La2Ni2IrSe (Pnma) by ML-r2SCAN meta-GGA → minimum reflectance of the dip 43.8 %
GePd₉Sc₂ (P4₂) by ML-r2SCAN meta-GGA → DOS(EF) 0.460 per eV per atom
LaSbSeSr (R3m), Mg_La center by ML-r2SCAN+rVV10 with HSE06 band edges (remark: further charges may be stable) → charge-state transition level (0/-) under the CBM 0.86 eV
Hg₆Na₂RbSr₃ (P4/nmm) by ML-r2SCAN+rVV10 → tensile modulus 30.9 GPa